compound, space group, method, binding energy per atom relative to free atoms (SOC included) [eV/atom]
triclinic Na₂HfTe₂Se, "P1̄, no. 2", ML-r2SCAN+rVV10, 3.78
rhombohedral TlAgSr₂Br₆, "R3, no. 146", ML-r2SCAN+rVV10, 3.38